About these data: all values are estimated by a machine-learned model of the named method and are neither calculated nor measured. Some random noise has been added.

The ML-estimated HSE06 prediction for the binding energy of the nearest-neighbour pair of Te occupying one O site and the Zr_i defect in Sc2O3 (Ia-3) (remark: all defects neutral) is about 0.91 eV.
This section concerns a pair of adjacent defects in quartz-type GeO2 comprising F occupying one O site and Sr at a site normally held by Ge (remark: all defects neutral), whose pair binding energy in ML-estimated HSE06 is 5.67 eV.
Note that the ML-estimated HSE06 total binding energy for a vacancy whose nearest neighbours include three In in germanium (remark: all defects neutral) is about 3.2 eV.
The ML-estimated r2SCAN result for the segregation energy (negative when the best interface site is more stable than a site inside the semiconductor) of the NbCrN/Si(001) interface with P substituting for Si (remark: an idealized interface) is -0.97 eV.
For a defect pair in bulk 2H-WSe2 with one Cr atom in place of a host W atom next to Cl at a site normally held by Se, we find the ML-estimated HSE06 defect binding energy (pair and separate parts all uncharged, positive means bound) to be about 1.14 eV.
For the nearest-neighbour configuration of one Ag atom in an interstitial position and In substituting for B in bulk hexagonal BN, the binding energy (neutral pair relative to its separate neutral parts, positive if bound) at the ML-estimated HSE06 level of theory is 1.88 eV.
ML-estimated r2SCAN puts the relaxed film-substrate work of separation for W(110) on SiO2(0001) (quartz structure) with a sheet density of 2.4e14 Cr atoms per cm² trapped beneath the film (remark: not checked against measurements) at 0.4 J/m².
The ML-estimated HSE06 number for the binding energy (cost of moving the two defects far apart, all species neutral) of monolayer MoS2 with one Ta atom in place of a host Mo atom sitting right next to Si substituting for Mo is about 0.72 eV.
ML-estimated HSE06 puts the interstitial detachment energy (cost of moving the added interstitial far from the cluster, all species neutral) for Ni at an interstitial site added to the vacancy-centred N2V cluster in Si (Fd-3m) at 1.7 eV.
The ML-estimated HSE06 functional places the defect-pair binding energy (all species neutral, positive for attraction) for the Y_Si substitutional defect immediately neighbouring an extra W atom between lattice sites in Si at about 2.0 eV.
Result for Se on the Si sublattice and one Cr atom in place of a host Ge atom on neighbouring sites in SiGe, ordered as zinc blende (the real alloy is random), ML-estimated HSE06 level, binding energy (energy released when two neutral defects form a neutral pair): 2.3 eV.
